Machine-learning estimates, not calculations

With estimated r²SCAN+rVV10, we obtain for P42/mnm ZnF2(110) on Pa-3 MgSe2(110) an ideal work of separation (W_sep) of 1.35 J m⁻². With estimated r²SCAN+rVV10, we obtain for a Zr3AlN(001) [Cmcm]/Sc2C(0001) [P-3m1] stack an ideal work of separation (W_sep) of 2.6 J m⁻². With estimated r²SCAN+rVV10, we obtain for Im-3m V(100) on P4/mmm TiAl(110) an ideal work of separation (W_sep) of 3.68 J m⁻². With estimated r²SCAN+rVV10, we obtain for Pm-3n Mo3Ge(111) on R-3m RbSmS2(0001) (remark: this method failed a lab check: work of separation) an ideal work of separation (W_sep) of 0.43 J m⁻². Calculations on a K(100) [Im-3m]/YCuO2(11-22) [P63/mmc] stack with estimated r²SCAN+rVV10 (remark: this method failed a lab check: work of separation) yield an ideal work of separation (W_sep) of 0.79 J m⁻². With estimated r²SCAN+rVV10, we obtain for a Gd2BiO2(001) [I4/mmm]/AlInN2(010) [Pmc21] [wurtzite (10-10)] stack (remark: this method failed a lab check: work of separation) an ideal work of separation (W_sep) of 2.28 J m⁻². With estimated r²SCAN+rVV10, we obtain for an Au(100) [Fm-3m]/HfB12(110) [Fm-3m] stack an ideal work of separation (W_sep) of 3.17 J m⁻². Calculations on the Ga(010)/Mo2C(111) interface with estimated r²SCAN+rVV10 (remark: this method has passed no lab check, and failed one on pairs that react) yield a separation work of 3.05 J m⁻².